ML-r2SCAN predicts that monoclinic Zn₂SiS₂ [No. 8] has a hydrostatic charge coefficient dh (absolute value) of 1.3 pC/N. ML-r2SCAN+rVV10 and r2SCAN predicts that hexagonal MgSe [No. 186] has a hydrostatic charge coefficient dh (absolute value) of 0.5 pC/N. ML-r2SCAN+rVV10 and r2SCAN predicts that trigonal MgZnS₂ [No. 156] has a hydrostatic charge coefficient dh (absolute value) of 0.3 pC/N. ML-r2SCAN+U and HSE06 predicts that monoclinic RbMn(CO₃)F [No. 6] has a hydrostatic charge coefficient dh (absolute value) of 0.9 pC/N. ML-r2SCAN predicts that rhombohedral BaLi₂Mg₃H₁₀ [No. 146] has a hydrostatic charge coefficient dh (absolute value) of 1.7 pC/N. ML-r2SCAN predicts that monoclinic Ag₂SiSe₃ [No. 9] has a hydrostatic charge coefficient dh (absolute value) of 3.1 pC/N. ML-r2SCAN+U and HSE06 gives tetragonal MgTiVO₄ [No. 91] a hydrostatic charge coefficient dh (absolute value) of 0.1 pC/N. ML-r2SCAN predicts that rhombohedral Zn₄Se₃O [No. 160] has a hydrostatic charge coefficient dh (absolute value) of 0.9 pC/N. ML-r2SCAN and HSE06 gives tetragonal Lu₄Mg₂FeAs₂S₁₂ [No. 99] a hydrostatic charge coefficient dh (absolute value) of 5.7 pC/N. ML-r2SCAN+U and HSE06 gives triclinic Bi₂MnSiO₆ [No. 1] a hydrostatic charge coefficient dh (absolute value) of 37.1 pC/N. ML-r2SCAN+rVV10 and r2SCAN predicts that trigonal Cs₃RbNa₂Bi₂ [No. 156] has a hydrostatic charge coefficient dh (absolute value) of 0.8 pC/N. ML-r2SCAN predicts that cubic IrPTe [No. 198] has a hydrostatic charge coefficient dh (absolute value) of 0.0 pC/N.